Surrogate-model predictions

crystal & theory & remark & work of separation [J/m²] \\
\hline
K2NiF4-structured Sr$_2$TiO$_4$(001) with a Mg(0001) overlayer & ML-estimated r2SCAN+rVV10 & this method failed a lab check: a work of adhesion's change between two substrates & 0.78 \\
Fm$\bar{3}$m Pd(110)/Cmc2$_1$ Ca$_3$Ti$_2$O$_7$(100) interface & ML-estimated r2SCAN+rVV10 & this method failed a lab check: work of separation & 1.31 \\
Pm$\bar{3}$m SmRh(110)/P$\bar{3}$m1 Co$_2$AlSi$_2$(0001) interface & ML-estimated r2SCAN+rVV10 & - & 3.13 \\
I4/mmm Y$_2$BiO$_2$(001)/P6$_3$/mmc Nb$_2$AlC(0001) interface & ML-estimated r2SCAN+rVV10 & - & 3.2 \\
I41/amd Mo2N(101) on I41/amd Sn(100) & ML-estimated r2SCAN+rVV10 & - & 3.33 \\
Im$\bar{3}$m W(110)/Pnma BaH$_2$(100) interface & ML-estimated r2SCAN+rVV10 & this method failed a lab check: work of separation & 2.01 \\
Zr-terminated aluminium diboride-structured ZrB$_2$(0001) with a Hf(0001) overlayer & ML-estimated r2SCAN+rVV10 & this method has passed no lab check, and failed one on pairs that react & 3.91 \\
Pm$\bar{3}$m TbMg(100)/Cmcm ZrSi(111) interface & ML-estimated r2SCAN+rVV10 & - & 2.39 \\